Rough figures, taken from calculations and perturbed at random

formula; space group; system; method; remark; result
gallium nitride; -; complex formed by C on the Ga site and S on the N site; approximate HSE06; -; binding energy for C_Ga^+1 + S_N^+1 → (C_Ga-S_N)^+2 (positive if bound) 0.16 eV
monoclinic hafnium oxide; P2_1/c, monoclinic; complex formed by S on the O site and Cu in an interstitial position; approximate HSE06; "S_O–Cu_i(+7) may not be converged; the host may rearrange around S_O–Cu_i(+7); a level of S_O–Cu_i may be missing"; binding energy for S_O^+4 + Cu_i^+3 → (S_O-Cu_i)^+7 (positive if bound) -1.31 eV